# Predictions of a model fitted to DFT for possibly hypothetical materials

orthorhombic CuNNi3 (space group Cmcm) by ML-r2SCAN -> resistivity–mean free path product along the best axis 10.8 ×10⁻¹⁶ Ω m²
tetragonal In3Pb5 (space group I4/mcm) by ML-r2SCAN -> resistivity–mean free path product along the best axis 15.0 ×10⁻¹⁶ Ω m²
Pd5Al2Si (space group Pbam) by ML-r2SCAN -> resistivity–mean free path product along the best axis 12.3 ×10⁻¹⁶ Ω m²
orthorhombic Ag2LaRh (space group Pnma) by ML-r2SCAN -> resistivity–mean free path product along the best axis 25.2 ×10⁻¹⁶ Ω m²